Surrogate-model predictions

ML-predicted DFT-HSE06 predicts that a pair made of C substituting for O and Si substituting for Y in cubic yttrium sesquioxide has an E_b ((C_O-Si_Y)⁻¹ from C_O⁻² + Si_Y⁺¹, isolated defects minus complex) of 2.29 eV. ML-DFT-HSE06 predicts that a pair made of K substituting for Hf and N at an interstitial site in monoclinic hafnium(IV) oxide (P2₁/c) has an E_b (Fermi energy at the conduction band edge, isolated defects minus complex) of -1.07 eV. estimated DFT-HSE06 gives a pair made of In substituting for Si and a Zr vacancy in zircon-type ZrSiO₄ an E_b ((In_Si-V_Zr)⁰ from In_Si⁻¹ + V_Zr⁺¹, isolated defects minus complex) of 1.47 eV. estimated DFT-HSE06 predicts that Sn on Si's site next to interstitial Li in β-Si3N4 (P63/m) has an E_b ((Sn_Si-Liᵢ)⁻³ from Sn_Si⁻² + Liᵢ⁻¹, isolated defects minus complex) of 0.22 eV.